These calculated values have been blurred a little, so none is exact.

Approximate HSE06 (VASP, unrelaxed, k points: 2, spin orbit: False) puts the electron Schottky barrier shift ΔφBn for Sn for Si in plane 4 (site 1, with 4 Si as neighbours) at a contact of amorphous Mo0.33Si0.67 on Si, sample 3 at about -0.06 eV.
Question: For As for Si in plane 4 (site 1, with 4 Si as neighbours) at a contact of amorphous Ti0.50Si0.50 on Si, sample 14, what is the electron Schottky barrier shift ΔφBn in approximate HSE06 + spin-orbit coupling? Answer: -0.51 eV.
In this work, the electron Schottky barrier shift ΔφBn for C for Si in plane 3 (site 2, with 2 Ge and 2 Si as neighbours) at a contact of amorphous Ti0.62(Si,Ge)0.38 on Si0.5Ge0.5, sample 1 at the approximate r²SCAN (VASP, unrelaxed, k points: 4) level is about 0.0 eV.
The entry for C in a void of the film (site 3, with 1 Ti and 4 Si as neighbours) at a contact of amorphous Ti0.50Si0.50 on Si, sample 2 records the approximate r²SCAN (VASP, relaxed) electron Schottky barrier shift ΔφBn as 0.1 eV.
Next is Sn substituting for Si in atomic plane 3 of the interface between amorphous Ti₀.₃₃(Si,Ge)0.67 and Si₀.₅Ge₀.₅ (site 2, coordinated by 1 Ge and 3 Si, sample 4), where approximate r²SCAN (VASP, relaxed, k points: 4, spin orbit: False) puts the electron Schottky barrier shift ΔφBn at about 0.1 eV.
The approximate HSE06 + spin-orbit coupling prediction for the electron Schottky barrier shift ΔφBn of P for Ge in the film (site 5, with 3 Ti and 2 Si as neighbours) at a contact of amorphous Ti0.33(Si,Ge)0.67 on Si0.5Ge0.5, sample 3 is 0.04 eV.
Question: For the B-on-Ge substitutional defect with 5 Ti and 2 Ge neighbours in the amorphous Ti₀.₅₀(Si,Ge)0.50 overlayer on Si₀.₅Ge₀.₅ (contact sample 3, site 3), what is the electron Schottky barrier shift ΔφBn in approximate r²SCAN (Ansatz, on VASP's structure)? Answer: about -0.1 eV.
According to approximate r²SCAN (VASP, unrelaxed), the electron Schottky barrier shift ΔφBn for P_Si at the a-Ti₀.₅₀Si₀.₅₀/Si contact (plane 5, site 3, 4 Si neighbours, wide sample 3) equals -0.3 eV.
With approximate HSE06 + spin-orbit coupling, the electron Schottky barrier shift ΔφBn for wide sample 4 of the Si/amorphous Ti₀.₅₀Si₀.₅₀ junction with Si replaced by S at site 8 of the film (coordination shell of 4 Ti and 5 Si) is about 0.03 eV.
